Compound & Symmetry & System & Functional & Result \\
\hline
orthorhombic Al2 Co3 Si2 & Cmmm, #65 & - & ML-r²SCAN, quasi-harmonic to first order & average linear CTE at 300 K (r2SCAN) 9.5 ppm/K \\
tetragonal Co1 Mn3 O4 & I4/mmm, #139 & (001) surface plane & ML-r2SCAN meta-GGA & IP 3.68 eV \\